Rough figures, taken from calculations and perturbed at random

Task: estimate the approximate HSE06 result for a Sr_Hf substitution in monoclinic HfO2 (remark: the host may rearrange around Sr_Hf(+1); the host may rearrange around Sr_Hf(0)).
Answer: transition level for +1/0 relative to the VBM 0.41 eV

Task: estimate the approximate HSE06 result for the N_O-V_O complex in monoclinic ZrO2 in P21/c (remark: N_O–v_O(+6) may not be converged).
Answer: +6/+4 level relative to the VBM 1.36 eV

Q: What does approximate HSE06 give for a Bi_Si substitution next to interstitial H in silicon (remark: at or just beyond a band edge in HSE06)?
A: The location of ε(+2/0) above the valence band edge is -0.22 eV.